Surrogate-model predictions for real and hypothetical materials (not first-principles results).

1. ScTi2 (P42/m, No. 84): ML-r2SCAN meta-GGA Fermi-level density of states g(EF) in the presence of SOC 0.89 per eV per atom